ML-DFT-r2SCAN predicts that Pt₉Ni₄CuFe (Cmm2, #35) has a heat of formation of -0.2 eV per atom.
ML-DFT-HSE06 gives oxygen-site carbon (C_O) in Hf₂Al₂Ca₂O₉ (Pbcn, #60) (remark: further charges may be stable) a (0/-) defect level above the top of the valence band of 3.5 eV.
ML-DFT-r2SCAN predicts that Al3Cu11Sn8Ru2 (P2/m) has a bulk modulus B of 115 GPa.
ML-r2SCAN+rVV10 predicts that OsAg₆Cl₁₂(0001) (P3̄, #147) has a workfunction of 6.5 eV.
ML-DFT-r2SCAN predicts that Zn₂Ti₉MgN₁₂ (C2/m, #12) has a modulus of elasticity in shear of 177 GPa.
ML-DFT-r2SCAN gives VCrFe (Imma) a modulus of elasticity in shear of 84 GPa.
ML-DFT-HSE06 predicts that MgRuMo (F4̄3m, #216) has a heat of formation of 0.1 eV per atom.
ML-r2SCAN with HSE06 band edges predicts that an aluminum-on-sulfur antisite defect (Al_S) in aluminium sulfide (Al₂S₃) (Cc, #9) (remark: further charges may be stable) has a (0/-) defect level above the top of the valence band of 2.8 eV.
ML-r2SCAN+rVV10 with HSE06 band edges predicts that the monoclinic PbTi₃O₇(001)/hexagonal ZnO(101̄0) heterointerface has a VBO (PbTi₃O₇ − ZnO) of 0.3 eV.
ML-DFT-HSE06 predicts that Fe₈Ba₃Ge₃O₂₅ (P4̄m2, #115) has an estimated bandgap of 0.6 eV.
ML-r2SCAN+U and HSE06 gives NiCo₂Cr₂SrIO₁₄ (R3̄m, #166) an εs of 11.
ML-DFT-r2SCAN gives dilute-limit Ru incorporation in zirconium (Zr) (P6₃/mmc, #194) a solution enthalpy referenced to the pure solute element of 0.4 eV.